These calculated values have been blurred a little, so none is exact.

What does approximate r2SCAN meta-GGA give for the unrelaxed W_sep of a crystalline Ti3MoN4 gate electrode on HfO2, interfacial oxygen 7 nm⁻² (remark: a learned potential made the glass)? about 4.26 J/m².
Entry for a pair made of a Zr-on-Al substitution and a Ge-on-Al substitution (ZrAl–GeAl) in corundum (Al2O3) (remark: some electrons of Ge_Al–Zr_Al(-3) may be the host's own): approximate HSE06 hybrid DFT E_CBM - E(2-/3-) = about 0.49 eV.
The table lists the approximate r2SCAN meta-GGA solute-vacancy binding energy (positive when binding is favorable) for diffusion of the Si_Pt-V_Pt complex in fcc Pt (Fm-3m) (remark: The final single points moved r2SCAN's barrier by -0.10 eV, so it depends on the k-points, or on which electronic state a run finds) as 0.2 eV.
Based on approximate HSE06 hybrid DFT, the metastable E(2-/3-) - E_VBM for a pair made of a Mg-on-Hf substitution and a C-on-O substitution (MgHf–CO) in Hf1 O4 Zr1 (Pc, an ordered alloy) is estimated at about 4.7 eV.
At the approximate r2SCAN meta-GGA level, the migration energy barrier along the [0 1 0] direction for Zn_i migration in orthorhombic YF3 (Pnma, q = 0) is about 0.34 eV.
For the interface segregation energy E_seg with respect to bulk Ge for C_Ge or C_Si at the Ge/Si(001) interface (0.84×10¹⁴ per cm²), the approximate r2SCAN meta-GGA value is about -0.4 eV.
Estimated E_bind ((Sn_In–F_i)^{×} from Sn_In^{•} + F_i′, positive = bound) for a pair made of a F interstitial defect and a Sn-on-In substitution (F_i–Sn_In) in bixbyite In2O3 (remark: F_i can rearrange into a lower defect) (approximate PBE0): 0.6 eV.
We report the approximate HSE06 hybrid DFT interface segregation energy E_seg with respect to bulk Ge for carbon replacing germanium or silicon at the interface between the Ge layer and the Si0.25Ge0.75(001) substrate (1.59×10¹⁴ per cm²) (remark: the alloy is an ordered stand-in) as -0.11 eV.
Entry for VRh3(110) on a CoSi(110) substrate: approximate r2SCAN+rVV10 ideal work of separation = 4.43 J/m².
Q: What is the approximate dielectric-dependent hybrid with spin–orbit coupling barrier height for holes going from SrZrO3 to CaZr0.5Sn0.5O3 for the SrZrO3/CaZr0.5Sn0.5O3 heterojunction on a (001) KTaO3 substrate? A: 0.24 eV.
